According to ML-r²SCAN, Hf5Pt4Co (P-1) has a SOC-corrected formation energy of -1.0 eV per atom.

At the ML-r²SCAN level, CaFrSbO4 (P2_1/m) shows a SOC-corrected formation energy of -2.1 eV per atom.

According to ML-r2SCAN+U, MnTaNa4O6 (C2) has a SOC-corrected formation energy of -2.4 eV per atom.

At the ML-r2SCAN+rVV10 level, Pb3PuRb7Br16 (I4/mmm) shows a SOC-corrected formation energy of -1.6 eV per atom.